Machine-learning estimates for possibly hypothetical materials (not simulated directly):

- a-CH (atomic ratio C:H = 79:21, ρ = 1.991 g/cm³): ML-r2SCAN+rVV10 (remark: a learned potential made the glass) Young's modulus 188 GPa
- a-Zr0.61Ba0.39Ox: ML-r2SCAN+rVV10 (remark: a learned potential made the glass) Young's modulus 76 GPa
- a-As0.4Se0.36Te0.24: ML-r2SCAN+rVV10 (remark: a learned potential made the glass) Young's modulus 16.6 GPa
- a-SiSnOx (Si:Sn = 56:44): ML-r2SCAN+rVV10 (remark: a learned potential made the glass) Young's modulus 75 GPa
- amorphous Ta22Te78: ML-r2SCAN+rVV10 (remark: a learned potential made the glass) Young's modulus 25.0 GPa
- a-Al0.78Mg0.16Si0.06Ox: ML-r2SCAN+rVV10 (remark: a learned potential made the glass) Young's modulus 144 GPa
- amorphous Si87Al13 oxynitride with 48% N: ML-r2SCAN+rVV10 (remark: a learned potential made the glass) Young's modulus 164 GPa
- a-Ge0.36Ga0.27S0.27In0.1: ML-r2SCAN+rVV10 (remark: a learned potential made the glass) Young's modulus 70 GPa
- a-Ge0.37S0.32Te0.23As0.08: ML-r2SCAN+rVV10 (remark: a learned potential made the glass) Young's modulus 24.9 GPa
- a-Zn0.38In0.28P0.2Sn0.14Ox: ML-r2SCAN+rVV10 (remark: a learned potential made the glass) Young's modulus 91 GPa
- amorphous Mo82Ta18 oxide: ML-r2SCAN+rVV10 (remark: a learned potential made the glass) Young's modulus 46.6 GPa
- a-Co0.45Si0.45B0.1: ML-DFT-r2SCAN (remark: a learned potential made the glass; the modulus is about 15% above a fully relaxed glass's) Young's modulus 185 GPa
- amorphous Ti69Si31: ML-DFT-r2SCAN (remark: a learned potential made the glass; the modulus is about 15% above a fully relaxed glass's) Young's modulus 147 GPa
- a-SiH (atomic ratio Si:H = 72:28, ρ = 2.067 g/cm³): ML-r2SCAN+rVV10 (remark: a learned potential made the glass) Young's modulus 78 GPa
- a-Zr0.89N0.06B0.05 (ρ = 2.609 g/cm³): ML-r2SCAN+rVV10 (remark: a learned potential made the glass) Young's modulus 95 GPa
- amorphous Lu67Fe33 oxynitride with 65% N: ML-r2SCAN+rVV10 (remark: a learned potential made the glass) Young's modulus 121 GPa
- amorphous W0.82Hf0.18 alloy: ML-DFT-r2SCAN (remark: a learned potential made the glass; the modulus is about 15% above a fully relaxed glass's) Young's modulus 185 GPa
- a-Si0.67B0.26Al0.04Ca0.03Ox: ML-r2SCAN+rVV10 (remark: a learned potential made the glass) Young's modulus 53 GPa
- a-SiCNH (atomic ratio Si:C:N:H = 19:44:6:31, ρ = 2.382 g/cm³): ML-r2SCAN+rVV10 (remark: a learned potential made the glass) Young's modulus 181 GPa
- a-S0.55Te0.35La0.1: ML-r2SCAN+rVV10 (remark: a learned potential made the glass) Young's modulus 21.1 GPa
- a-Si0.62Mg0.27Zr0.11Ox: ML-r2SCAN+rVV10 (remark: a learned potential made the glass) Young's modulus 84 GPa
- amorphous silicon boron lanthanum oxynitride (Si0.5B0.4La0.1O1.065N0.457): ML-r2SCAN+rVV10 (remark: a learned potential made the glass) Young's modulus 82 GPa
- a-Ti0.67Bi0.33Ox: ML-r2SCAN+rVV10 (remark: a learned potential made the glass) Young's modulus 91 GPa
- amorphous H46Sn36Hf13In5 oxide: ML-r2SCAN+rVV10 (remark: a learned potential made the glass) Young's modulus 105 GPa